Provenance: each value below was estimated by a machine-learned model emulating the named method, and none was calculated or measured. Some random noise has been added.

The interfacial segregation energy (energy at the preferred interface site, taking the semiconductor interior as zero) obtained with ML-predicted r2SCAN for one Nb atom in an interstitial position at an interface site in the Rh2Ge/Si(001) stack (remark: an idealized interface) is -1.81 eV.
Here the binding energy (energy released when two neutral defects form a neutral pair) for an interstitial O atom with a single Ga atom replacing Ge as its nearest neighbour in Ge (Fd-3m) is given by ML-predicted HSE06 as about 0.33 eV.
If ML-predicted HSE06 is used for a defect pair in SiGe, ordered as zinc blende (the real alloy is random) with a single La atom replacing Si next to Li at an interstitial site, the resulting neutral-pair binding energy is 2.2 eV.
For a system consisting of the TiAl3/Si(001) heterointerface hosting Cr at an interstitial site (remark: an idealized interface), the ML-predicted r2SCAN bulk-to-interface transfer energy (dopant energy at the best interface site minus that in the semiconductor) is about -1.81 eV.
